# Approximate values from a learned model for real and hypothetical materials (not calculations)

Within ML-r2SCAN+rVV10 with HSE06 band edges, cubic ThO2(111) on a tetragonal Ba4Sb2O(001) substrate is found to have a VBM of ThO2 relative to Ba4Sb2O of -3.67 eV. monoclinic Al2O3(100) on a hexagonal CrSi2(10-10) substrate was studied in ML-r2SCAN+rVV10 with HSE06 band edges, where its VBM of Al2O3 relative to CrSi2 equals -4.32 eV. Within ML-r2SCAN+rVV10 with HSE06 band edges, orthorhombic Ba3GeO(010) on a trigonal SiO2(10-10) substrate is found to have a VBM of Ba3GeO relative to SiO2 of 5.55 eV. Within ML-r2SCAN+rVV10 with HSE06 band edges, P63mc ZnO(11-20) on P63/mmc Li3P(0001), fit 2 is found to have a VBM of ZnO relative to Li3P of -2.03 eV. Within ML-r2SCAN+rVV10 with HSE06 band edges, C2/m SrBi2O4(100) on F-43m GaN(110) is found to have a VBM of SrBi2O4 relative to GaN of -0.70 eV. hexagonal MoS2(0001) on a cubic MgAl2O4(100) substrate was studied in ML-r2SCAN+rVV10 with HSE06 band edges, where its VBM of MoS2 relative to MgAl2O4 equals 3.18 eV. cubic Bi4Ge3O12(100) on a cubic BaTe(100) substrate was studied in ML-r2SCAN+rVV10 with HSE06 band edges, where its VBM of Bi4Ge3O12 relative to BaTe equals -2.20 eV. rhombohedral KHoS2(10-14) on an orthorhombic YF3(101) substrate was studied in ML-r2SCAN+rVV10 with HSE06 band edges (remark: 4f levels left out), where its VBM of KHoS2 relative to YF3 equals 5.29 eV.